Machine-learning estimates for possibly hypothetical materials.

Q: What does ML-r²SCAN, quasi-harmonic to first order give for Ti2VFe5B2 [No. 127]?
A: The average linear CTE at 300 K (r2SCAN) is 7.1 ×10⁻⁶ K⁻¹.

Task: estimate the ML-DFT (r2SCAN) result for HfV8Pd3Ru5Pt [No. 123].
Answer: Drude plasma frequency 3.38 eV

Q: What does ML-r²SCAN+rVV10 give for Mn4H10Cl4HfSe2 [P21]?
A: The electron band mass is 8.0 m_e.

Task: estimate the ML-r²SCAN+rVV10 result for titanium aluminide (101)/Nb-terminated Nb2AlC(0001) (remark: this method failed a lab check).
Answer: work of separation 4.37 J/m^2

Q: What does ML-DFT (r2SCAN) give for Pd8CuAg5Hg2 [I-43m]?
A: The predicted E_gap is 0.00 eV.

Q: What does ML-r²SCAN+rVV10 give for BaTi8AgBi2As2 [Cmmm]?
A: The predicted E_gap is 0.00 eV.

Task: estimate the ML-DFT (r2SCAN) result for PbMg39O40 [P2/m] (temperature: 300).
Answer: mean κ_lat at 300 K with no phonon–isotope scattering (r2SCAN phonon BTE) 13.8 W/m·K

Q: What does ML-r²SCAN+rVV10 with HSE06 band edges give for the Li_Cd defect in BeCdO2 [No. 156] (remark: further charges may be stable)?
A: The (0/-) CTL above the VBM is 0.69 eV.

Q: What does ML-DFT (r2SCAN) give for ordered Sn0.1Si0.9C [No. 25]?
A: The elastic shear modulus is 187 GPa.

Q: What does ML-DFT (r2SCAN) give for Al/Mn site exchange in MnAl3 [No. 139] (charge: 0)?
A: The energy cost of swapping two nearby atoms is 0.98 eV.

Task: estimate the ML-hybrid DFT (HSE06) result for SmAg3IrBr2F7 [Pc].
Answer: electronic part of the relative permittivity (εel) 3.26

Q: What does ML-r²SCAN+rVV10 with HSE06 band edges give for the titanium cobalt antimonide (110)/strontium metavanadate (001) heterojunction?
A: The valence band step from SrV2O6 to TiCoSb is 3.10 eV.

Q: What does ML-hybrid DFT (HSE06) give for Tl2HgBr8 [No. 12]?
A: The predicted E_gap is 2.02 eV.

Q: What does ML-DFT (r2SCAN) give for Ca5Ge3C [P63/mcm]?
A: The E_f is -0.48 eV per atom.

Task: estimate the ML-DFT (r2SCAN) result for the neutral V_Sc defect in Sc8PtAu2 [No. 12] (Sc-rich).
Answer: defect formation enthalpy ΔHf 1.61 eV

Task: estimate the ML-DFT (r2SCAN) result for YCu3Al2 [No. 65].
Answer: predicted E_gap 0.00 eV